Approximate values from a learned model (not simulated directly).

* Mo2Mn2C(210) surface [Fd-3m, No. 227]: ML-RPBE adsorption energy of OH by RPBE -1.1 eV
* La2MgIr3Sn4(101) surface [P-4m2, No. 115]: ML-DFT (r2SCAN) adsorption energy of H2O by r2SCAN -0.9 eV
* Rb2KHoF6 [P21/c], (102) surface: ML-DFT (r2SCAN) adsorption energy of CO by r2SCAN -0.4 eV
* YTh3(111) surface [Pm-3m, No. 221]: an ML model of the study of adsorption in HSE06 (starting from r²SCAN's structures) adsorption energy of H by HSE06 -1.0 eV
* Sc2BaPd(10-10) surface [P6_3/mmc, No. 194]: an ML model of the study of adsorption in HSE06+D4 (starting from r²SCAN's structures) adsorption energy of H2O by HSE06+D4 -0.9 eV
* Ba3TiIr2O9(20-23) surface [P6_3/mmc, No. 194]: ML-RPBE adsorption energy of OH by RPBE -0.4 eV
* MnW [Fd-3m], (110) surface: an ML model of the study of adsorption in HSE06+D4 (starting from r²SCAN's structures) adsorption energy of CO by HSE06+D4 -2.5 eV
* KCaAsO4 [R-3], (11-20) surface: an ML model of the study of adsorption in HSE06 (starting from r²SCAN's structures) adsorption energy of OH by HSE06 1.5 eV
* PdCo2Zn(111) surface [Fm-3m, No. 225]: ML-RPBE adsorption energy of N by RPBE 0.1 eV
* CaCu6Au6 [Immm], (001) surface: an ML model of the study of adsorption in HSE06+D4 (starting from r²SCAN's structures) adsorption energy of H by HSE06+D4 -0.3 eV
* Fe5Co2Ni(10-10) surface [P-6m2, No. 187]: ML-DFT (r2SCAN) adsorption energy of H by r2SCAN -0.7 eV
* ZrGeSb(001) surface [P4/nmm, No. 129]: ML-RPBE adsorption energy of CO by RPBE -0.4 eV
* Li6Fe2Ge4PdPt5 [Fdd2], (010) surface: an ML model of the study of adsorption in HSE06+D4 (starting from r²SCAN's structures) adsorption energy of OH by HSE06+D4 -1.2 eV
* La4GaTe3(112) surface [Cmcm, No. 63]: ML-RPBE adsorption energy of N by RPBE -1.1 eV
* ScNiB3(0001) surface [R-3m, No. 166]: an ML model of the study of adsorption in HSE06+D4 (starting from r²SCAN's structures) adsorption energy of OH by HSE06+D4 0.5 eV
* La2Ni2Cd(110) surface [Cmmm, No. 65]: ML-DFT (r2SCAN) adsorption energy of Cl by r2SCAN -2.8 eV
* Rb2NaPuBr6(100) surface [P2_1/c, No. 14]: an ML model of the study of adsorption in HSE06+D4 (starting from r²SCAN's structures) adsorption energy of CO by HSE06+D4 -0.2 eV
* Ti3NbGaGe7(001) surface [Pmm2, No. 25]: ML-RPBE adsorption energy of H by RPBE 0.1 eV
* Mg4Al(11-1) surface [C2/m, No. 12]: an ML model of the study of adsorption in HSE06 (starting from r²SCAN's structures) adsorption energy of F by HSE06 -2.1 eV
* MgCo2Pb(110) surface [Fm-3m, No. 225]: ML-RPBE adsorption energy of N by RPBE -0.9 eV
* CuAs6Al2(010) surface [Fmmm, No. 69]: an ML model of the study of adsorption in HSE06 (starting from r²SCAN's structures) adsorption energy of S by HSE06 -0.1 eV
* TaVPt4(101) surface [Pmmm, No. 47]: ML-RPBE adsorption energy of H by RPBE -0.4 eV
* Cu12GaSi3(110) surface [P4/mmm, No. 123]: ML-RPBE adsorption energy of O by RPBE 0.2 eV
* NbMoO4(100) surface [I4_1md, No. 109]: an ML model of the study of adsorption in HSE06 (starting from r²SCAN's structures) adsorption energy of O by HSE06 0.0 eV